{"formula": "Li₆NiO₄", "sg": "P4₂/nmc, No. 137", "xc": "ML-r2SCAN+U and HSE06", "ε∞": 3.05}
{"formula": "SnSO₄·H₂O", "sg": "C2/c, No. 15", "xc": "ML-r2SCAN", "ε∞": 3.07}
{"formula": "ordered CaTe₀.₅Se₀.₅", "sg": "R3̄m, No. 166", "xc": "ML-HSE06", "ε∞": 5.41}
{"formula": "potassium hydrogen cyanamide", "sg": "P2₁2₁2₁, No. 19", "xc": "ML-r2SCAN and r2SCAN+rVV10", "ε∞": 2.51}
{"formula": "cadmium metavanadate", "sg": "P1, No. 1", "xc": "ML-r2SCANh", "ε∞": 4.97}
{"formula": "Li7ScBr17", "sg": "P-4", "xc": "ML-HSEsol", "ε∞": 3.73}
{"formula": "LiCuAsO4", "sg": "P42/m", "xc": "ML-HSE06", "ε∞": 3.13}
{"formula": "Li₂AcY₃Ag₂Se₈", "sg": "P2₁2₁2₁, No. 19", "xc": "ML-r2SCAN", "r2SCAN-calculated ε_inf": 6.82}
{"formula": "Cs₃Er₂Br₉", "sg": "P6₃/mmc, No. 194", "xc": "ML-r2SCAN and r2SCAN+rVV10", "ε∞": 3.06}
{"formula": "AgCuAl₂Te₄", "sg": "C2, No. 5", "xc": "ML-HSE06", "ε∞": 7.54}
{"formula": "Ga4Al6SnSb7P2", "sg": "P1", "xc": "ML-r2SCANh", "ε∞": 11.2}
{"formula": "CuNbVO₆", "sg": "C2/m, No. 12", "xc": "ML-HSE06, on the structure from r2SCAN", "ε∞": 4.81}